Estimated by a model fitted to DFT

Be on the Si site next to a Mn_i interstitial in 4H-SiC was studied in estimated HSE06, where its binding energy (positive if they attract) (between neutral defects) equals 4.92 eV.

The nearest-neighbour pair of substitutional Zr on the Hf site and substitutional Fe on the Hf site in monoclinic HfO2 was studied in ML-estimated HSE06, where its reaction energy gain for Fe_Hf(0) + Zr_Hf(0) → Fe_Hf–Zr_Hf(0) equals 0.03 eV.

Within ML-estimated HSE06, the Be_Si-F_i pair in α-quartz SiO2 is found to have a binding energy (positive if they attract) (Be_Si(0) + F_i(0) → Be_Si–F_i(0)) of 1.95 eV.

The Ge_Al-O_Al complex in α-Al2O3 was studied in estimated HSE06, where its stabilization energy of the pair in Ge_Al(+1) + O_Al(-1) → Ge_Al–O_Al(0) equals 1.12 eV.

Within ML-HSE06, the Sn_Si-Sn_Si complex in β-Si3N4 in P63/m is found to have a binding energy evaluated at the conduction band's bottom of -1.24 eV.